Estimated by a model fitted to DFT

With ML-predicted r2SCAN+rVV10, we obtain for P6/mmm MgB2(10-10) on P-3m1 MgI2(0001) (remark: this method failed a lab check: work of separation) a work of separation of 0.36 J m-2.

Calculations on the Fm-3m La(100)/P63mc MgTe(10-10) interface with ML-predicted r2SCAN+rVV10 (remark: this method failed a lab check: work of separation) yield a work of separation of 1.17 J m-2.

Calculations on the Fm-3m Al(111)/Fddd RuAl2(111) interface with ML-predicted r2SCAN+rVV10 (remark: this method failed a lab check: work of separation) yield a work of separation of 2.19 J m-2.

With ML-predicted r2SCAN+rVV10, we obtain for the P6222 NbSi2(10-10)/P63/mcm Zr5Si3(10-10) interface a work of separation of 3.89 J m-2.

With ML-predicted r2SCAN+rVV10, we obtain for the P63/mcm Hf5Si3(10-10)/Cmc21 ZrGeTe4(010) interface (remark: this method failed a lab check: work of separation) a work of separation of 1.85 J m-2.

Calculations on Na(110) on BaO-ended BaTiO3(001) (cubic perovskite structure) with ML-predicted r2SCAN+rVV10 (remark: this method failed a lab check: a work of adhesion's change between two substrates) yield a work of separation of 0.35 J m-2.

With ML-predicted r2SCAN+rVV10, we obtain for the Fe(110)/Al2O3(100) (β-gallia type) interface (remark: this method failed a lab check: a work of adhesion's change between two substrates) a work of separation of 1.01 J m-2.

With ML-predicted r2SCAN+rVV10, we obtain for Fm-3m Pt(100) on I-43d Bi4Si3O12(100) (remark: this method failed a lab check: work of separation) a work of separation of 1.54 J m-2.